{"formula": "LiYb(CO3)2", "sg": "C2/c", "xc": "ML-r²SCAN", "mean linear thermal expansion at 300 K [ppm/K]": 10.7}